Estimates for ideal, clean interfaces

delafossite PtCoO2 (11-20)/tetragonal CoPt (001) interface by ML-estimated r2SCAN+rVV10 => work of separation 2.99 J/m²
cubic Pd3Sn (111)/cubic Co2MnSi (110) interface by ML-estimated r2SCAN+rVV10 => work of separation 3.4 J/m²
R-3m PtCoO2(0001) on Pm-3m ScAl3(111) by ML-estimated r2SCAN+rVV10 => work of separation 6.82 J/m²
Pnnm OsSb2(010) on Fd-3m Ge(110) by ML-estimated r2SCAN+rVV10 => work of separation 1.94 J/m²
TaN (10-11) [P-6m2]/orthorhombic CaZrO3 (100) interface by ML-estimated r2SCAN+rVV10 (remark: this method failed a lab check: work of separation) => work of separation 2.68 J/m²
tetragonal PbClF (001)/orthorhombic LiC (011) interface by ML-estimated r2SCAN+rVV10 => work of separation 0.26 J/m²
face-centered cubic Rh (100)/tetragonal Sn (101) interface by ML-estimated r2SCAN+rVV10 => work of separation 3.8 J/m²
anticotunnite Cs2S (101)/trigonal Nd2O2Se (0001) interface by ML-estimated r2SCAN+rVV10 => work of separation 0.36 J/m²
trigonal NiTe2 (0001)/trigonal La2O3 (0001) interface by ML-estimated r2SCAN+rVV10 (remark: this method failed a lab check: work of separation) => work of separation 0.53 J/m²
monoclinic Pt3Si (11-1)/trigonal MgCl2 (0001) interface by ML-estimated r2SCAN+rVV10 (remark: this method failed a lab check: work of separation) => work of separation 0.3 J/m²
Pm-3m YAg(110) on P63/mmc Co(0001) by ML-estimated r2SCAN+rVV10 => work of separation 3.12 J/m²
Ama2 Sr2SnS4(010) on Fd-3m Ca2Nb2O7(110) by ML-estimated r2SCAN+rVV10 => work of separation 0.88 J/m²
orthorhombic HfSi2 (010)/hexagonal GaN (10-10) interface by ML-estimated r2SCAN+rVV10 (remark: this method failed a lab check: work of separation) => work of separation 2.24 J/m²
P63/mmc Co(10-11) on R-3m MgCN2(11-20) by ML-estimated r2SCAN+rVV10 (remark: this method failed a lab check: work of separation) => work of separation 0.98 J/m²
Zr(0001) on Ti-ended Ti2SC(0001) (211 MAX structure) by ML-estimated r2SCAN+rVV10 (remark: this method has passed no lab check, and failed one on pairs that react) => work of separation 3.77 J/m²
A15 Nb3Te (100)/hexagonal ZrB2 (11-20) interface by ML-estimated r2SCAN+rVV10 => work of separation 4.53 J/m²
cubic LuRh2 (110)/rhombohedral BiAlO3 (11-20) interface by ML-estimated r2SCAN+rVV10 (remark: this method failed a lab check: work of separation) => work of separation 3.36 J/m²
Im-3m Mo(100) on I4/mmm SrO2(001) by ML-estimated r2SCAN+rVV10 (remark: this method failed a lab check: work of separation) => work of separation 4.95 J/m²
Pnma TiB(210) on P63cm GdInO3(10-10) by ML-estimated r2SCAN+rVV10 (remark: this method failed a lab check: work of separation) => work of separation 2.38 J/m²
defect chalcopyrite ZnIn2Te4 (100)/cubic GaSb (110) interface by ML-estimated r2SCAN+rVV10 => work of separation 0.51 J/m²
rhombohedral NiS (02-21)/NaCl-type TmN (100) interface by ML-estimated r2SCAN+rVV10 (remark: this method failed a lab check: work of separation) => work of separation 1.42 J/m²
tetragonal MnGa (001)/cubic Laves phase MgCu2 (111) interface by ML-estimated r2SCAN+rVV10 => work of separation 3.04 J/m²
cubic MgAu (110)/trigonal BaMg2Sb2 (0001) interface by ML-estimated r2SCAN+rVV10 (remark: this method failed a lab check: work of separation) => work of separation 1.04 J/m²
NaCl-type ThSe (100)/spinel ZnRh2O4 (100) interface by ML-estimated r2SCAN+rVV10 (remark: this method failed a lab check: work of separation) => work of separation 5.05 J/m²